Surrogate-model predictions

| crystal | space group | case | functional | result |
|---|---|---|---|---|
| monoclinic ZrO2 | P2_1/c | tin-carbon pair (Sn_Zr–C_O) | ML-estimated DFT-HSE06 | association energy (positive means attraction) for C_O[+4] + Sn_Zr[0] ⇌ (C_O-Sn_Zr)[+4] 1.09 eV |
| GaAs | - | tellurium-cadmium pair (Te_As–Cd_Ga) | surrogate DFT-HSE06 | association energy (positive means attraction) for neutral defects 1.78 eV |